Surrogate-model predictions for real and hypothetical materials (not first-principles results).

ML-DFT-r2SCAN run on MgCdCo₂S₄ (I4̄2m), single Cd ↔ Co site swap, charge: 0 finished: antisite pair formation energy (nearby sites) = 0.12 eV
ML-r2SCAN+rVV10 with HSE06 band edges run on monolayer GaS on MoSi2(110) (remark: this method failed a lab check) finished: Schottky barrier height for electrons = 0.54 eV
ML-DFT-HSE06 run on UAs₂O₇ (P1) finished: predicted band gap Eg = 3.97 eV
ML-DFT-r2SCAN run on RuAsS (P21/c), (100) surface, from the bulk band edges finished: ionisation energy = 5.54 eV
ML-DFT-r2SCAN run on Rh₃IrLa₂Ge₄ (P4mm) finished: bulk modulus B0 = 136 GPa
ML-DFT-r2SCAN run on Mn₄Zr₃CSe₂N₂ (P6̄m2) finished: Drude plasma frequency = 2.00 eV
ML-r2SCAN+rVV10 run on rhodium(110)/ML MoSi₂N₄ contact finished: work of adhesion W_adh for rigid separation = 0.82 J m⁻²
ML-r2SCAN with HSE06 band edges run on SrMg2S3 (P-3m1), Li on Mg's site (remark: further charges may be stable) finished: acceptor ionization energy (-1/0) = 0.45 eV
ML-r2SCANh run on Rb₂TeS₄ (P2₁/c) (remark: without LO-TO splitting) finished: highest-frequency Γ mode without LO–TO splitting = 454 cm⁻¹
ML-DFT-r2SCAN run on CuSeAsS (R3m), neutral missing sulfur atom, sulfur chemical potential at its upper limit finished: ΔEf = 1.60 eV
ML-r2SCAN+rVV10 with HSE06 band edges run on dicalcium stannide (101) deposited on CaPtO₃(001) finished: valence band lineup (Ca₂Sn measured from CaPtO₃) = 1.93 eV
ML-r2SCAN+rVV10 run on cadmium cyanamide (112̄0) with a cubic strontium zirconate (110) overlayer (remark: this method failed a lab check) finished: work of separation = 1.26 J m⁻²